Machine-learning estimates, not calculations

compound; theory; remark; result
P4_132 Ta3Al2C(100) with a Fm-3m GdSb(100) overlayer; surrogate r2SCAN+rVV10; -; work of separation (WoS) 2.67 J m⁻²
Fd-3m YRh2(110) with a Pa-3 PdAs2(110) overlayer; surrogate r2SCAN+rVV10; -; work of separation (WoS) 3 J m⁻²
Pnnm Zr2Se(110) on P42/nmc HfO2(100); surrogate r2SCAN+rVV10; this method failed a lab check: work of separation; work of separation (WoS) 2.42 J m⁻²
Pm-3m BaSnO3(100) with a P6_3/mmc CuAlO2(10-10) overlayer; surrogate r2SCAN+rVV10; -; work of separation (WoS) 1.28 J m⁻²
Pm-3m Ti3InN(111) on Cmce Ga(001); surrogate r2SCAN+rVV10; -; work of separation (WoS) 2.79 J m⁻²
P42/mnm CrO2(110) on Fm-3m Mg2Ge(110); surrogate r2SCAN+rVV10; this method failed a lab check: work of separation; work of separation (WoS) 2.44 J m⁻²
Im-3m Na(110) with a Cmcm CrB(111) overlayer; surrogate r2SCAN+rVV10; -; work of separation (WoS) 1.49 J m⁻²
Pm-3m BaNbO3(110) with a Fm-3m LaH2(110) overlayer; surrogate r2SCAN+rVV10; -; work of separation (WoS) 1.39 J m⁻²
Fm-3m HoTe(100) with a R-3m SrSn2As2(0001) overlayer; surrogate r2SCAN+rVV10; -; work of separation (WoS) 0.69 J m⁻²
P-43n Ag3PO4(100) with a Fm-3m ScAs(100) overlayer; surrogate r2SCAN+rVV10; this method failed a lab check: work of separation; work of separation (WoS) 1.61 J m⁻²
Immm CsS(011) with a C2/c LuNbO4(110) overlayer; surrogate r2SCAN+rVV10; -; work of separation (WoS) 0.96 J m⁻²
Ag(001) in contact with corundum-type Al2O3(11−20); surrogate r2SCAN+rVV10; this method failed a lab check: a work of adhesion's change between two substrates; interfacial cleavage energy 0.85 J m⁻²
P63/mmc AuSn(0001) on P-3m1 SiTe2(0001); surrogate r2SCAN+rVV10; -; work of separation (WoS) 1.09 J m⁻²
Pm-3m VTc(110) on R-3 Ba2BiSbO6(11-20); surrogate r2SCAN+rVV10; this method failed a lab check: work of separation; work of separation (WoS) 2.97 J m⁻²
Fm-3m Pt(111) with a Fm-3m Al(100) overlayer; surrogate r2SCAN+rVV10; -; work of separation (WoS) 4.98 J m⁻²
P2_1/m HfS3(001) with a Fm-3m K2Te(110) overlayer; surrogate r2SCAN+rVV10; -; work of separation (WoS) 0.25 J m⁻²
P6_3/mmc CuS(0001) with an Im-3m Ta(100) overlayer; surrogate r2SCAN+rVV10; -; work of separation (WoS) 4.66 J m⁻²
Co(0001) in contact with LiTaO3(10−10); surrogate r2SCAN+rVV10; this method failed a lab check: a work of adhesion's change between two substrates; interfacial cleavage energy 1.38 J m⁻²
Pm-3m TiIr3(110) with a P6_3/mcm Hf5Si3(10-10) overlayer; surrogate r2SCAN+rVV10; -; work of separation (WoS) 6.02 J m⁻²
Cr(110) in contact with B-terminated Ta2B(001); surrogate r2SCAN+rVV10; this method has passed no lab check, and failed one on pairs that react; interfacial cleavage energy 4.75 J m⁻²
Fm-3m Co2FeAl(100) with an Im-3m Na(110) overlayer; surrogate r2SCAN+rVV10; -; work of separation (WoS) 1.41 J m⁻²
R-3m B6O(10-11) with an I-42d CuGaTe2(110) overlayer; surrogate r2SCAN+rVV10; -; work of separation (WoS) 1.68 J m⁻²
Pm-3m HoHg(100) with an I4/mmm Y2BiO2(103) overlayer; surrogate r2SCAN+rVV10; -; work of separation (WoS) 1.96 J m⁻²
Fd-3m LaRh2(111) with an I4/mcm Pt3Ge(101) overlayer; surrogate r2SCAN+rVV10; -; work of separation (WoS) 3.4 J m⁻²